ML estimates (not first-principles results)

| formula | space group | system | method | remark | result |
|---|---|---|---|---|---|
| In17S35Se48 glass | - | - | ML-r2SCAN+rVV10 | a learned potential made the glass | Young's modulus of elasticity 19.1 GPa |
| GaAlTe2 | C2/c | (100) surface | ML-DFT (r2SCAN) | - | ionisation energy 5.17 eV |
| Bi3LaO6 | R-3 | - | ML-DFT (r2SCAN) | - | electronic contribution to the dielectric constant 5.09 |
| K2Cd3F8 | C2/m | - | ML-DFT (r2SCAN) | - | CBM effective mass 0.58 m_0 |